Machine-learning estimates, not calculations

ML-HSE06 predicts that a complex of an Al atom occupying a Ti site and a F atom at an interstitial site in rutile TiO2 (P42/mnm) has a binding energy (positive if they attract) (Al_Ti(-1) + F_i(-1) → Al_Ti–F_i(-2)) of 0.05 eV.
ML-predicted HSE06 predicts that a complex of Ti on the B site and a V_N vacancy in BN (F-43m) has a binding energy (positive if they attract) (Fermi level at mid-gap) of 1.95 eV.
ML-predicted r2SCAN predicts that the N_Te–V_Te complex [-1] in zinc-blende CdTe has a long-range migration barrier of 1.86 eV.
estimated HSE06 gives the first-neighbour pair formed by Re on the In sublattice and Cl on the P sublattice in zinc-blende InP a binding energy (positive if they attract) (Cl_P(+2) + Re_In(0) → Cl_P–Re_In(+2)) of 0.55 eV.
surrogate HSE06 predicts that a missing Ga atom beside substitutional B on the Ga sublattice in zinc-blende GaP has a E_B (neutral) of 0.14 eV.
ML-predicted HSE06 gives Li substituting for Hf and interstitial Cu on neighbouring sites in monoclinic HfO2 (P21/c) (remark: shallow levels aren't counted) a 0/-1 transition level relative to the CBM (downward) of 4.13 eV.
ML-predicted HSE06 predicts that substitutional Ga on the Si site directly beside the P_O substitutional defect in alpha-quartz SiO2 (P3221) has a binding energy at E_F = mid-gap of 1.08 eV.
surrogate HSE06 predicts that Ta on Al's site next to interstitial Na in wurtzite AlN (remark: shallow levels aren't counted) has a ε(+3/+2) above the valence band maximum of 2.9 eV.
ML-estimated HSE06 gives an interstitial Be atom paired with one Ge atom in place of a host Zr atom at nearest-neighbour distance in monoclinic ZrO2 (P21/c) (remark: shallow levels aren't counted) a (0/-2) level measured from the valence band maximum of 4.82 eV.
ML-estimated HSE06 predicts that vacancy-mediated N diffusion in SiC (P63mc) (4H, on Si's site, paired with a vacancy of Si, charge 0) has a migration enthalpy of 7.13 eV.
ML-HSE06 predicts that the Li_i defect in the first coordination shell of Ge occupying one Zn site in wurtzite ZnO has a binding energy for E_F pinned at mid-gap of -0.97 eV.
surrogate HSE06 gives Si on Ga's site next to Te on As's site in zinc-blende GaAs (remark: shallow levels aren't counted) a location of ε(+2/0) above the valence band edge of 1.22 eV.
ML-estimated r2SCAN gives niobium migration by the interstitial mechanism in BAs (F-43m) (zinc-blende, charge -1) a kinetic barrier to long-range diffusion of 2.54 eV.
ML-predicted HSE06 gives a single Hf atom replacing Al paired with Be on the Al sublattice at nearest-neighbour distance in alpha-Al2O3 (R-3c) (remark: shallow levels aren't counted) a ε(+1/0) referenced to the valence band edge of 0.74 eV.
surrogate r2SCAN predicts that the -2 state of Y_Ge–V_Ge pair in Ge (diamond-cubic) has a long-range migration barrier of 1.89 eV.
estimated HSE06 gives a Ti_W substitution next to an O atom at an interstitial site in bulk 2H-WSe2 a binding energy with the Fermi level at the conduction band's bottom of -0.18 eV.
ML-predicted HSE06 predicts that the Ge_Ga-Nb_Ga complex in wurtzite GaN (remark: shallow levels aren't counted) has a thermodynamic charge transition level (+3/+2) from the valence band of 1.61 eV.
ML-HSE06 gives the K_Hf substitutional defect paired with an interstitial O atom at nearest-neighbour distance in Hf0.5Zr0.5O2 in hafnia's polar orthorhombic form, with Hf and Zr in alternate (001) planes an energy gain upon K_Hf(-3) + O_i(0) → K_Hf–O_i(-3) of 0.87 eV.
ML-predicted HSE06 predicts that the nearest-neighbour configuration of Sn on the Ge sublattice and Be occupying one Ge site in zinc-blende SiGe (an ordered alloy) has a complex binding energy, Be_Ge(-2) + Sn_Ge(0) → Be_Ge–Sn_Ge(-2) of 0.04 eV.
ML-predicted HSE06 gives mobile interstitial Zr in the 0 charge state in Si3N4 (P63/m) (β-phase) a migration barrier of 0.65 eV.
surrogate HSE06 gives Mg on C's site next to interstitial Cu in diamond a binding energy of the pair in charge state 0 of 3.41 eV.
ML-estimated HSE06 gives the La_In-Cr_i complex in c-In2O3 (remark: shallow levels aren't counted) a thermodynamic charge transition level (+1/0) from the valence band of 2.56 eV.
estimated HSE06 predicts that the Ca_Ga-P_In complex in InGaZnO4 (P2/m) (an ordered alloy) has a binding energy for E_F pinned at the conduction band's bottom of 0.62 eV.
estimated HSE06 predicts that a P_O substitution beside Ga replacing a La atom in rhombohedral LaAlO3 (remark: shallow levels aren't counted) has a transition level above valence band (+1/-1) of 2.4 eV.
ML-predicted HSE06 predicts that S(i) with charge -2 in BeO (wurtzite) has a migration barrier of 2.33 eV.
estimated HSE06 predicts that a complex of Al replacing a Ce atom and a Ga atom occupying an O site in fluorite CeO2 (remark: shallow levels aren't counted) has a position of the +5/+4 level above the VBM of 0.2 eV.
surrogate HSE06 gives Hf on the W site paired with a Se_S substitution in bulk 2H-WS2 a binding energy (positive if they attract) (Hf_W(-1) + Se_S(0) → Hf_W–Se_S(-1)) of 0.04 eV.
ML-HSE06 gives an oxygen atom at an interstitial site beside chlorine in place of one sulfur atom in 2H-MoS2 a binding energy of the complex formed via Cl_S(0) + O_i(0) → Cl_S–O_i(0) of 0.15 eV.
estimated HSE06 gives N at a site normally held by O directly beside Nb substituting for Mg in rock-salt MgO a neutral-state association energy of 4.09 eV.
surrogate HSE06 predicts that the Sn_Ga-Cu_i pair in β-Ga2O3 has a binding energy (positive if they attract) (Sn_Ga(+1) + Cu_i(+1) → Sn_Ga–Cu_i(+2)) of -0.37 eV.
ML-r2SCAN predicts that S migration by the vacancy mechanism in CaF2 (Fm-3m) (fluorite-type, on F's site, paired with a vacancy of F, charge 0) has a diffusion barrier of 1.76 eV.
ML-predicted r2SCAN gives the interstitial Fe atom in charge state +2 in hafnon, HfSiO4 a migration energy of 0.59 eV.